Estimated by a model fitted to DFT

With ML-r2SCAN+rVV10, we obtain for CuTe(001) deposited on Ti2C(110) a W_sep of 2.41 J/m2. With ML-r2SCAN+rVV10, we obtain for P21/c HfO2(10-1) on P-3m1 CaMg2As2(10-11) a W_sep of 1.31 J/m2. With ML-r2SCAN+rVV10, we obtain for Sc2C(0001) deposited on NaYS2(0001) (remark: this method failed a lab check: work of separation) a W_sep of 0.33 J/m2. With ML-r2SCAN+rVV10, we obtain for SrS(100) deposited on BaCu2Se2(100) a W_sep of 1.02 J/m2. Calculations on BeSiN2(010) deposited on Rb2Te(111) with ML-r2SCAN+rVV10 yield a W_sep of 0.52 J/m2. Calculations on P63/mmc TaS2(0001) on P-4m2 InGaP2(100) [zincblende (110)] with ML-r2SCAN+rVV10 (remark: this method failed a lab check: work of separation) yield a W_sep of 0.45 J/m2. With ML-r2SCAN+rVV10, we obtain for rutile-structured SnO2(101) with a Ru(0001) overlayer (remark: this method failed a lab check: a work of adhesion's change between two substrates) a W_sep of 2.51 J/m2. Calculations on P-3m1 Pr2O2S(0001) on P-3m1 SrMg2Sb2(0001) with ML-r2SCAN+rVV10 yield a W_sep of 0.91 J/m2. With ML-r2SCAN+rVV10, we obtain for Cmc21 MoP2(021) on Fm-3m TbTe(100) a W_sep of 1.55 J/m2. Calculations on NbAu2(11-20) deposited on ThTe(110) with ML-r2SCAN+rVV10 yield a W_sep of 2.48 J/m2. With ML-r2SCAN+rVV10, we obtain for ScPd3(110) deposited on Ga2Se3(010) (remark: this method failed a lab check: work of separation) a W_sep of 2.05 J/m2. With ML-r2SCAN+rVV10, we obtain for Pm-3m ZrIr3(100) on Fm-3m Co(100) a W_sep of 4.92 J/m2. Calculations on Bi2Ir2O7(100) deposited on FeCo(110) with ML-r2SCAN+rVV10 yield a W_sep of 2.28 J/m2. With ML-r2SCAN+rVV10, we obtain for Cmcm ScGe(001) on P-3m1 Nd2O3(0001) (remark: this method failed a lab check: work of separation) a W_sep of 1.33 J/m2. Calculations on In(101) deposited on LaNi2(111) with ML-r2SCAN+rVV10 yield a W_sep of 2.4 J/m2. Calculations on F-43m ZrCoBi(110) on Fm-3m CsH(100) with ML-r2SCAN+rVV10 yield a W_sep of 0.72 J/m2. With ML-r2SCAN+rVV10, we obtain for Ba2Nb5O9(001) deposited on ZnSe(110) (remark: this method failed a lab check: work of separation) a W_sep of 0.77 J/m2. With ML-r2SCAN+rVV10, we obtain for F-43m TaRuSb(110) on P-4m2 InGaSb2(100) [zincblende (110)] a W_sep of 2.32 J/m2. With ML-r2SCAN+rVV10, we obtain for Pnma Pd3B(010) on P3221 SiO2(10-10) (remark: this method failed a lab check: work of separation) a W_sep of 2.09 J/m2. With ML-r2SCAN+rVV10, we obtain for Ni3N(0001) deposited on Rh(111) a W_sep of 5.11 J/m2. Calculations on rhombohedral LaAlO3(01-12) deposited on Xe(111) with ML-r2SCAN+rVV10 yield a W_sep of 0.24 J/m2. With ML-r2SCAN+rVV10, we obtain for TmNiSb(100) deposited on CdZnTe2(001) [zincblende (100)] a W_sep of 1.47 J/m2. With ML-r2SCAN+rVV10, we obtain for Zr3Te(100) deposited on GaAs(100) (remark: this method failed a lab check: work of separation) a W_sep of 3.07 J/m2. With ML-r2SCAN+rVV10, we obtain for Ru(10-11) deposited on LaGa2(10-11) a W_sep of 3.31 J/m2. Calculations on A15 W(110) deposited on BaBiO3(10-1) with ML-r2SCAN+rVV10 (remark: this method failed a lab check: work of separation) yield a W_sep of 3.7 J/m2. Calculations on La2BiO2(101) deposited on hexagonal YSi2(11-20) with ML-r2SCAN+rVV10 yield a W_sep of 1.24 J/m2. With ML-r2SCAN+rVV10, we obtain for Im-3m Fe(110) on Cmce KO(110) (remark: this method failed a lab check: work of separation) a W_sep of 1.35 J/m2. Calculations on Cu(100) deposited on Tc(10-11) with ML-r2SCAN+rVV10 yield a W_sep of 4.15 J/m2. Calculations on Pm-3n W(100) on P6/mmm YB2(11-20) with ML-r2SCAN+rVV10 yield a W_sep of 3.99 J/m2. Calculations on hexagonal BN(0001) deposited on SrZnO2(100) with ML-r2SCAN+rVV10 yield a W_sep of 0.31 J/m2. With ML-r2SCAN+rVV10, we obtain for Au(111) deposited on NaBr(100) (remark: this method failed a lab check: work of separation) a W_sep of 0.44 J/m2. Calculations on YNi2(110) deposited on MgTe(11-20) with ML-r2SCAN+rVV10 (remark: this method failed a lab check: work of separation) yield a W_sep of 1.45 J/m2.